ML-DFT (r2SCAN) predicts that Ge7SiO16 (#47) has an ε∞ of 3.86.